Estimated by a model fitted to DFT

W (110) (Im-3m)/orthorhombic SrSnO3 (010) interface; ML-predicted r²SCAN+rVV10 (remark: this method failed a lab check: work of separation); work per unit area to separate the interface into two free surfaces 3.01 J m-2